# A fitted model's guesses for known or invented materials (not calculations)

Crystal, Space group, Case, Method, Remark, Result
"a-Te-Se-Ge (41 at.% Se and 17 at.% Ge, balance Te)", -, -, an ML model of a learned potential, -, density (d) 4.77 g cm⁻³
"NiZn/Si(111), with segregated Te", -, -, ML-r2SCAN with HSE06 band edges, this method failed a lab check, n-type SBH 0.30 eV
BaRh2Ga3, Cmcm, (021) face, ML-vdW-DF-cx, -, work function Φ 2.99 eV
"a-Ga-Ge-Se-Te (32 at.% Ge, 22 at.% Se and 7 at.% Te, balance Ga)", -, -, ML-r2SCAN+rVV10, a learned potential made the glass, mass per unit volume 5.17 g cm⁻³
Sc4Zn9P2O20, P21, (30-1) face, ML-r2SCAN+rVV10, -, IP 6.25 eV
SrMgB2O5, P1, "paired Mg-on-Sr and Sr-on-Mg antisites, charge: 0", ML-r2SCAN meta-GGA, -, close anti-site pair energy 2.15 eV
amorphous Mg50Ti31Ir19 oxide, -, -, ML-r2SCAN with HSE06's shift, a learned potential made the glass; this method failed a lab check, estimated Tauc gap 4.01 eV
Ru4GaZn4Ge, Amm2, (001) surface, ML-RPBE, -, E_ads(H) from RPBE -0.30 eV
Al32O47Se, C2, -, ML-B3LYP, -, ΔE_f -3.21 eV atom⁻¹
BaSrCuO3, C2/m, -, ML-r2SCAN meta-GGA, -, conduction-band effective mass 1.71 m_e
YTa3O9, P1, -, ML-HSE06 hybrid DFT, -, estimated band-gap energy 4.44 eV
a-Al0.8Si0.2N1.07 gate dielectric on 4H-SiC, -, -, ML-r2SCAN with hybrid band edges, a learned potential made the glass; this method failed a lab check, conduction-band offset ΔE_c (Al0.8Si0.2N1.07 minus 4H-SiC) 0.59 eV